Estimates from a network trained on simulations for materials that may not exist (not first-principles results):

With ML-r²SCAN+rVV10, we obtain for amorphous Si–C–O–H (13 at.% Si, 68 at.% C, 6 at.% O and 13 at.% H, mass density 2.336 g cm⁻³) (remark: a learned potential made the glass) a modulus of elasticity of 196 GPa.
With ML-r2SCAN meta-GGA, we obtain for amorphous W–Sc (92 at.% W and 8 at.% Sc) (remark: a learned potential made the glass; the modulus is about 15% above a fully relaxed glass's) a modulus of elasticity of 201 GPa.
With ML-r2SCAN meta-GGA, we obtain for amorphous Fe–Co–Al (63 at.% Fe, 20 at.% Co and 17 at.% Al) (remark: a learned potential made the glass; the modulus is about 15% above a fully relaxed glass's) a modulus of elasticity of 149 GPa.
With ML-r²SCAN+rVV10, we obtain for amorphous AlSrZrSiOx (Al:Sr:Zr:Si = 59:20:14:7) (remark: a learned potential made the glass) a modulus of elasticity of 101 GPa.